Machine-learning estimates, not calculations

Formula & Functional & Remark & Work of separation [J/m²] \\
\hline
R3m GeTe(11-20) on P63/mmc BaAgP(10-12) & estimated r2SCAN+rVV10 & - & 1.12 \\
I4/mmm WSi2(110) on P63/mmc WSe2(0001) & estimated r2SCAN+rVV10 & this method failed a lab check: work of separation & 0.62 \\
rhombohedral indium monoselenide (0001) on top of zircon-type calcium chromate (101) & estimated r2SCAN+rVV10 & - & 0.3 \\
thallium(0001) on top of N-terminated molybdenum mononitride (11$\bar{2}$0) & estimated r2SCAN+rVV10 & this method has passed no lab check, and failed one on pairs that react & 0.85 \\
potassium(110) on top of bismuth oxide ($\bar{1}$01) & estimated r2SCAN+rVV10 & this method failed a lab check: a work of adhesion's change between two substrates & 0.65 \\
zirconium(0001) on top of MgB-terminated magnesium diboride (10$\bar{1}$4) & estimated r2SCAN+rVV10 & this method has passed no lab check, and failed one on pairs that react & 3.7 \\
cubic zirconia(110) on top of hexagonal aluminum nitride (11$\bar{2}$0) & estimated r2SCAN+rVV10 & - & 2.1 \\
trigonal lanthanum oxysulfide (0001) on top of orthorhombic lead(II) oxide (100) & estimated r2SCAN+rVV10 & - & 0.4 \\
orthorhombic barium carbonate (101) on top of titanium dioxide (112) [I4$_1$/amd] & estimated r2SCAN+rVV10 & - & 0.59 \\
cubic potassium magnesium fluoride (110) on top of cubic barium oxide (100) & estimated r2SCAN+rVV10 & - & 0.4 \\
cubic Laves phase PrPt$_2$(100) on top of hexagonal AuSn(10$\bar{1}$0) & estimated r2SCAN+rVV10 & - & 2.42 \\
hexagonal Ta$_5$N$_6$(0001) on top of orthorhombic palladium monogermanide (101) & estimated r2SCAN+rVV10 & - & 2.82 \\
Pm-3m TbHg(110) on P63/mmc NiSb(10-11) & estimated r2SCAN+rVV10 & - & 2.61 \\
cubic actinium dihydride (110) on top of α2-Ti$_3$Al(0001) & estimated r2SCAN+rVV10 & - & 1.72 \\
post-perovskite CaPtO$_3$(110) on top of monoclinic Lu$_2$WO$_6$(001) & estimated r2SCAN+rVV10 & - & 2.74 \\
L12 trinickel silicide (111) on top of orthorhombic silicon diselenide (010) & estimated r2SCAN+rVV10 & this method failed a lab check: work of separation & 0.85 \\
P-3m1 CaMg2N2(10-11) on P2/c GdTaO4(11-1) & estimated r2SCAN+rVV10 & - & 1.08 \\
Im-3m Na(100) on Fddd TiSi2(001) & estimated r2SCAN+rVV10 & - & 0.83 \\
hexagonal tungsten carbide (10$\bar{1}$1) on top of orthorhombic germanium selenide (100) & estimated r2SCAN+rVV10 & this method failed a lab check: work of separation & 2.26 \\
orthorhombic dimolybdenum carbide (101) on top of rhombohedral KYS$_2$(0001) & estimated r2SCAN+rVV10 & this method failed a lab check: work of separation & 0.52 \\
B2 ErMg(100) on top of cubic lanthanum monoselenide (100) & estimated r2SCAN+rVV10 & - & 1.33 \\
I4/m Nb5Se4(100) on I-42d CuInS2(110) & estimated r2SCAN+rVV10 & this method failed a lab check: work of separation & 0.37 \\
L21 Co$_2$FeAl(100) on top of tetragonal copper indium diselenide (110) & estimated r2SCAN+rVV10 & this method failed a lab check: work of separation & 2.07 \\
Im-3m Ta(100) on P4/mmm TiAlN2(001) [rock salt (100)] & estimated r2SCAN+rVV10 & - & 3.23 \\
cerium(111) on top of titanium carbide (001) & estimated r2SCAN+rVV10 & this method has passed no lab check, and failed one on pairs that react & 2.63 \\
fcc gold(111) on top of tetragonal AgLaOS(001) & estimated r2SCAN+rVV10 & this method failed a lab check: work of separation & 1.48 \\
Fm-3m TiN(100) on Cmcm SnSe(111) & estimated r2SCAN+rVV10 & this method failed a lab check: work of separation & 0.91 \\
fcc palladium(110) on top of tetragonal KInTe$_2$(110) & estimated r2SCAN+rVV10 & this method failed a lab check: work of separation & 2.08 \\
titanium disilicide (111) [Fddd] on top of cubic aluminum arsenide (110) & estimated r2SCAN+rVV10 & this method failed a lab check: work of separation & 1.14 \\
trigonal lithium hexafluorozirconate (10$\bar{1}$0) on top of rhombohedral indium fluoride (0001) & estimated r2SCAN+rVV10 & - & 0.44 \\
hexagonal molybdenum monocarbide (11$\bar{2}$0) on top of orthorhombic nickel monosilicide (111) & estimated r2SCAN+rVV10 & - & 3.79 \\
tetragonal HfSiS(001) on top of hexagonal BaAgSb(10$\bar{1}$0) & estimated r2SCAN+rVV10 & this method failed a lab check: work of separation & 0.53 \\